| Formula | Symmetry | System | Functional | Result |
|---|---|---|---|---|
| Ti5P3S | P6_3/mcm | - | ML-r²SCAN | interband ε2 (1.25 eV) 37.5 |
| C9H14BrSb | P2_1 | - | ML-HSE06 | predicted least direct gap 4.19 eV |
| Y2Si | I4/mcm | - | ML-r²SCAN | elastic constant (C44) 56.0 GPa |
| Zn2ScW(P2O7)2 | P-1 | - | ML-r²SCAN+rVV10 | cohesive energy 5.53 eV/atom |
| Zn4CaTe4S | P1 | - | ML-r²SCAN+rVV10 and PBEsol+U | strongest infrared line 275 cm-1 |
| Pd12AgRh3 | P4/mmm | - | ML-r²SCAN | colour CIELAB (L*) 87.1 |
| (10-11) Cs3NaW2S8 surface | P-3m1 | from the bulk band edges | ML-HSE06 | electron affinity 2.63 eV |
| Cu3V2Sn18 | Fd-3m | - | ML-r²SCAN | reflectance (450 nm) 67.4 % |